Estimated by a model fitted to DFT

When Fm-3m NdSe(100) on Pm-3m SrTl(111) is calculated with ML-predicted r2SCAN+rVV10, the interface separation energy is 0.89 J m-2.